Estimated by a model fitted to DFT

rutile GeO2 in P4_2/mnm, chromium diffusing interstitially, q = +3
functional: ML-estimated DFT-r2SCAN
migration barrier: 1.45 eV

InGaAs2 in P-4m2, W migration by the interstitial mechanism, ordered zinc-blende, charge +1
functional: ML-estimated DFT-r2SCAN
migration barrier: 0.79 eV

wurtzite BeO in P6_3mc, iron–vacancy pair moving on the beryllium sublattice, q = -4
functional: ML-predicted DFT-HSE06
migration barrier: 1.95 eV

bixbyite In2O3 in Ia-3, chromium diffusing interstitially, q = +4
functional: estimated DFT-r2SCAN
migration barrier: 1.54 eV

LiTaO3 in R3c, Be migration by the interstitial mechanism, rhombohedral, charge +2
functional: ML-estimated DFT-r2SCAN
migration barrier: 1.01 eV

diamond-cubic C in Fd-3m, fluorine–vacancy pair moving on the carbon sublattice, q = +1
functional: ML-predicted DFT-r2SCAN
migration barrier: 6.02 eV

anatase TiO2 in I4_1/amd, fluorine diffusing interstitially, q = +1
functional: estimated DFT-r2SCAN
migration barrier: 1.55 eV

monoclinic ZrO2 in P2_1/c, sulfur–vacancy pair moving on the oxygen sublattice, q = -2
functional: estimated DFT-r2SCAN
migration barrier: 3.05 eV